Task: estimate the ML model of a learned potential result for amorphous Se0.82Sb0.18.
Answer: ρ 4.7 g cm⁻³

Task: estimate the ML model of a learned potential result for amorphous S0.35Ga0.26Ge0.23Sb0.16.
Answer: ρ 4.3 g cm⁻³

Q: What does an ML model of a learned potential give for amorphous silicon lanthanum titanium oxynitride (Si0.83La0.14Ti0.03O1.241N0.459)?
A: The ρ is 3.2 g cm⁻³.

Task: estimate the ML model of a learned potential result for amorphous Si53Y38Mg9 oxynitride with 33% N.
Answer: ρ 3.8 g cm⁻³

Task: estimate the ML model of a learned potential result for amorphous Ge0.39As0.33S0.28.
Answer: ρ 4.1 g cm⁻³

Q: What does an ML model of a learned potential give for amorphous Si0.37Se0.37Te0.26?
A: The ρ is 3.5 g cm⁻³.

Q: What does an ML model of a learned potential give for amorphous silicon aluminum oxynitride (Si0.53Al0.47O0.976N0.526)?
A: The ρ is 2.8 g cm⁻³.

Q: What does an ML model of a learned potential give for amorphous Si83Sc10La7 oxynitride with 6% N?
A: The ρ is 2.7 g cm⁻³.